Learned estimates of DFT results

[ML-r²SCAN] Al4Ga4Ru4Sn (P4/m): longitudinal wave speed c_L = 5.97 km/s
[ML-r2SCAN+rVV10] BiMg3Tl (P21/m): interband contribution to ε_2 at 0.5 eV = 51
[ML-r2SCAN+rVV10] BiInS (P4/nmm): ħω_p,min = 1.28 eV
[ML-r2SCAN+rVV10] InSe (0001) [R3m] grown on CdCl2 (0001) [R-3m]: shortest distance across the interface = 3.60 Å